Estimates, from a fitted model

For each compound: ML-estimated melting temperature [K]; ML-estimated formation enthalpy [eV per atom]; ML-estimated Debye temperature θ_D [kelvins]
AgErP2Se6: 1080 -0.67 179
K18NaHg3I24Cl: 743 -1.43 116
Zn2Pd3: 1446 -0.52 320
CdSiRuO6: 1224 -1.72 452
Mn5Ga3: 1279 -0.19 401
LiSeSiAs: 1156 -0.64 278
MnCd: 1168 -0.01 241
CsNa2H3O3: 644 -1.46 278
Br2O5: 378 0.03 222
La7Tl3Se12: 1597 -1.89 187
CaGa8Ni4: 1177 -0.41 342
Nb5Ag: 1797 0.07 286
La2B5Pd3: 1881 -0.58 391
ZnW2O7: 1243 -2.08 290
MnFe: 1645 -0.03 448
Ti0.3Mn2.7: 1528 -0.13 443